Estimates for ideal, clean interfaces

Pd₃Sn(111)/monoclinic MoO₂(100) interface by estimated r2SCAN+rVV10 => W_sep 1.41 J m-2
PdCoO₂(011̄5)/MnTe(0001) interface by estimated r2SCAN+rVV10 (remark: this method failed a lab check: work of separation) => W_sep 1.47 J m-2
InAs(110)/BaZrO₃(100) interface by estimated r2SCAN+rVV10 => W_sep 0.68 J m-2
P63/mcm Ti5Si3(0001) on P-6m2 GaSe(0001) by estimated r2SCAN+rVV10 (remark: this method failed a lab check: work of separation) => W_sep 1.2 J m-2
P63/mmc Hf2S(0001) on P-3m1 TiSe2(0001) by estimated r2SCAN+rVV10 => W_sep 2.59 J m-2
SrCaSn(100)/SrCaGe(001) interface by estimated r2SCAN+rVV10 => W_sep 0.81 J m-2
SrTl(111)/GdScO₃(110) interface by estimated r2SCAN+rVV10 (remark: this method failed a lab check: work of separation) => W_sep 1.34 J m-2
Zr₃AlN(001)/FeRh(110) interface by estimated r2SCAN+rVV10 => W_sep 3.41 J m-2
Cr(110)/ScAl₃(100) interface by estimated r2SCAN+rVV10 => W_sep 3.4 J m-2
Ta₂GaC(0001)/Cu₃Au(111) interface by estimated r2SCAN+rVV10 => W_sep 4.23 J m-2
Fe(110) coating on C(110) (diamond structure) by estimated r2SCAN+rVV10 (remark: this method failed its lab check) => W_sep 5.06 J m-2
BaBiO₃(001)/6H SiC(0001)A interface by estimated r2SCAN+rVV10 => W_sep 3.51 J m-2